Output of a DFT surrogate for real and hypothetical materials (not first-principles results):

According to ML-r²SCAN+rVV10, Co₂MnSi (110) deposited on AgIn₅Se₈ (001) (remark: this method failed a lab check) has a work of separation of 1.31 J/m². At the ML-r²SCAN+rVV10 level, MnO₂ (110) deposited on MgSc₂S₄ (100) (remark: this method failed a lab check) shows a work of separation of 1.55 J/m². According to ML-r²SCAN+rVV10, R-3m Bi2Te3(0001) on Cmce Bi2TeO6(110) (remark: this method failed a lab check) has a work of separation of 0.37 J/m². At the ML-r²SCAN+rVV10 level, NbPd₃ (112) deposited on IrSi (101) (remark: this method failed a lab check) shows a work of separation of 3.96 J/m². According to ML-r²SCAN+rVV10, Y₂C₃ (110) deposited on Zn₃Mo₂O₉ (001) (remark: this method failed a lab check) has a work of separation of 2.57 J/m². According to ML-r²SCAN+rVV10, P63/mmc Mg(0001) on Fm-3m NbN(100) (remark: this method failed a lab check) has a work of separation of 1.32 J/m². According to ML-r²SCAN+rVV10, Cr (110) deposited on TaB₂ (10-12) (remark: this method failed a lab check) has a work of separation of 4.26 J/m². According to ML-r²SCAN+rVV10, La₂SiO₅ (010) deposited on TiC (100) (remark: this method failed a lab check) has a work of separation of 0.91 J/m². According to ML-r²SCAN+rVV10, NbB (010) deposited on MgTi₂O₅ (001) (remark: this method failed a lab check) has a work of separation of 2.48 J/m². According to ML-r²SCAN+rVV10, tetragonal YSi₂ (001) deposited on β-Co (110), lattice match 3 (remark: this method failed a lab check) has a work of separation of 3.94 J/m². At the ML-r²SCAN+rVV10 level, PbClF (001) deposited on ZrS₃ (001) (remark: this method failed a lab check) shows a work of separation of 0.25 J/m². At the ML-r²SCAN+rVV10 level, GaP (110) deposited on Bi (01-12) (remark: this method failed a lab check) shows a work of separation of 0.54 J/m². At the ML-r²SCAN+rVV10 level, MoSe₂ (0001) deposited on AlSb (111)A, lattice match 2 (remark: this method failed a lab check) shows a work of separation of 0.35 J/m². At the ML-r²SCAN+rVV10 level, Fm-3m Pd(111) on Fm-3m TaN(100) (remark: this method failed a lab check) shows a work of separation of 3.54 J/m². At the ML-r²SCAN+rVV10 level, Mo₂GaC (0001) deposited on MoSe₂ (0001) (remark: this method failed a lab check) shows a work of separation of 1.79 J/m². At the ML-r²SCAN+rVV10 level, Pd (111) deposited on CrN (100) (remark: this method failed a lab check) shows a work of separation of 2.55 J/m². According to ML-r²SCAN+rVV10, Ni₃P (110) deposited on monoclinic Ga₂O₃ (100) (remark: this method failed a lab check) has a work of separation of 0.94 J/m². According to ML-r²SCAN+rVV10, Fd-3m HfW2(111) on F-43m CdTe(110) (remark: this method failed a lab check) has a work of separation of 2.27 J/m². At the ML-r²SCAN+rVV10 level, Cmcm TiSi2(010) on P63/mmc MoTe2(0001) (remark: this method failed a lab check) shows a work of separation of 1.02 J/m². At the ML-r²SCAN+rVV10 level, NaBr (100) deposited on PtS (101) (remark: this method failed a lab check) shows a work of separation of 0.48 J/m². According to ML-r²SCAN+rVV10, I41/amd YSi2(001) on P63/mmc V2AlC(0001) (remark: this method failed a lab check) has a work of separation of 4.33 J/m². According to ML-r²SCAN+rVV10, Fm-3m Co2FeAl(110) on Fddd Ag2SO4(001), fit 2 (remark: this method failed a lab check) has a work of separation of 1.61 J/m². At the ML-r²SCAN+rVV10 level, P-4m2 InGaP2(100) [zincblende (110)] on F-43m ZnSe(100) (remark: this method failed a lab check) shows a work of separation of 0.97 J/m². According to ML-r²SCAN+rVV10, Re (10-10) deposited on TlErS₂ (0001) (remark: this method failed a lab check) has a work of separation of 0.95 J/m².